# A fitted model's guesses for possibly hypothetical materials

yttrium aluminum tellurium titanium oxide glass (Y0.47Al0.27Te0.14Ti0.12O1.63)
functional: an ML model of a learned potential
specific mass: 4.54 g/cm^3

Pd3P on c-BN(110)
functional: ML-r2SCAN
areal energy density of the interface: 3.70 J/m2

Ba2Ca2Mg in #139
functional: ML-r2SCAN
ħω_p: 2.41 eV

Gd3O4Cl in #63
functional: ML-r2SCAN
incompressibility: 98 GPa